ML-r2SCAN+rVV10 gives Rb3Ba2PaS6 (C2/m) a m_h* of 3.3 m0.